Crystal  Functional  Remark  Conduction-band offset (GaAs₀.₄₃₇₅Sb₀.₅₆₂₅ minus InAs) [eV]
InAs–GaAsSb (Sb fraction 0.5625) heterointerface, coherently strained to (110)-oriented ZnS₀.₂₅Te₀.₇₅  ML-HSE06 + spin-orbit coupling  this method failed a lab check  0.6